Machine-learning estimates for possibly hypothetical materials:

Task: estimate the ML-r2SCAN+rVV10 result for Amm2 BaTiO3(010) on a Fd-3m C(111) substrate (remark: this method failed a lab check).
Answer: work of separation (WoS) 2.66 J/m²

Task: estimate the ML-r2SCAN meta-GGA result for Rb6Si2O7 (P21/c) (remark: without LO-TO splitting).
Answer: maximum zone-center phonon frequency (no LO-TO splitting) 971 cm-1

Q: What does ML-r2SCAN meta-GGA give for PdIr5 (P4/mmm)?
A: The unscreened plasma frequency ωp from the r²SCAN functional is 8.10 eV.

Task: estimate the ML-r2SCAN+rVV10 with HSE06 band edges result for Na(110) bonded to Sr-ended SrZrO3(101).
Answer: Schottky barrier height for electrons 1.32 eV

Task: estimate the ML-r2SCAN+rVV10 with HSE06 band edges result for Immm CsS(101) with a Fddd RuAl2(001) overlayer.
Answer: valence-band offset (RuAl2 minus CsS) 1.96 eV

Task: estimate the ML-r2SCAN+rVV10 result for a-ZrO2–La2O3–Y2O3 (74.2 mol% ZrO2, 18.2 mol% La2O3, 7.5 mol% Y2O3) (remark: a learned potential made the glass).
Answer: formation energy per atom (E_form) -3.73 eV atom⁻¹

Task: estimate the ML-r2SCAN+U result for YbCuO4 (I41/amd).
Answer: formation energy per atom -1.55 eV atom⁻¹

Task: estimate the ML model of the study of adsorption in HSE06+D4 (starting from r2SCAN+rVV10's structures) result for Cr2RuS5 (10-10) (P63/mmc).
Answer: adsorption energy ΔE_O calculated with HSE06+D4 0.81 eV